Properties predicted by machine learning for known or invented materials

According to ML-PBEsol+U, Li₂OF₃ in Pm has an ε(0) of 9.

According to ML-r2SCAN+U and HSE06, MgMnRe₂O₆ in R3 has an ε(0) of 15.

At the ML-r2SCAN and PBEsol+U level, RhZr24O47 in P1 shows an ε(0) of 23.

According to ML-r²SCAN, BaSrSiO₄ in P2₁2₁2₁ has an ε(0) of 14.

At the ML-HSE06 level, ScInMo₃O₁₂ in P1̄ shows an ε(0) of 9.

According to ML-r2SCAN and r2SCAN+rVV10, ZnAl₂TeO₃ in Fm3̄m has an ε(0) of 13.

According to ML-r²SCAN, Sr₆Si₅Ge₁₀N₂₄ in P1 has an ε(0) of 14.

According to ML-r²SCAN, SrLa₄Al₄ZrO₁₅ in Cmmm has an ε(0) of 34.

According to ML-r2SCAN+U and HSE06, Sr9U3Al4V2O26 in C2/m has an ε(0) of 20.

At the ML-r2SCAN+rVV10 and HSE06 level, KCuUSe₃ in Cmcm shows an ε(0) of 12.

At the ML-r²SCAN level, ScClO4 in P-31m shows an ε(0) of 11.

According to ML-r2SCAN+U and HSE06, Ca2AlVO5 in Ima2 has an ε(0) of 13.

According to ML-r²SCAN, AgAsTeO6 in P-31c has an ε(0) of 9.

According to ML-HSE06, KCaP3O9 in Pnma has an ε(0) of 5.7.

According to ML-r2SCAN and r2SCAN+rVV10, CdAl4Sb4S in R3m has an ε(0) of 11.

At the ML-r²SCAN level, Bi₂OTe₂ in Cmc2₁ shows an ε(0) of 77.